# Neural-network predictions

formula & symmetry & system & method & remark & result \\
\hline
interface of InxAl1−xSb (x = 0.0625) with InP on InP(001) & - & - & ML-HSE06 + SOC & this method failed a lab check & valence band offset (first layer relative to the second layer) 0.96 eV \\
a-Zn–Y–O (33.6 at.% Zn, 13.1 at.% Y and 53.3 at.% O) & - & - & ML-r2SCAN+rVV10 & a learned potential made the glass & ΔE_form -2.25 eV per atom \\
La24P6Pd2Rh5 & C2/m & - & ML-DFT (r2SCAN) & - & intraband plasma frequency 1.55 eV \\
Nb & Im-3m & dilute W solute & ML-DFT (r2SCAN) & - & heat of solution with respect to the pure elemental solute -0.05 eV \\